Estimated by a model fitted to DFT

| Crystal | System | Functional | Result |
|---|---|---|---|
| cassiterite (stannic oxide) | niobium-calcium pair (NbSn–CaSn) | estimated HSE | Eb (positive if bound) for Ca_Sn⁰ + Nb_Sn⁺¹ -> (Ca_Sn-Nb_Sn)⁺¹ 0.64 eV |
| tetragonal zirconium oxide | oxygen-vacancy-assisted migration of oxygen-site iodine, charge state -1 | ML-predicted r²SCAN | migration barrier 3.35 eV |
| α-aluminium oxide | manganese-lanthanum pair (Mnᵢ–La_Al) | surrogate HSE | Eb (positive if bound) for La_Al⁰ + Mnᵢ⁺³ -> (La_Al-Mnᵢ)⁺³ 0.48 eV |
| InP (indium(III) phosphide) | migration of the scandium interstitial, charge state +1 | surrogate r²SCAN | migration barrier 1.2 eV |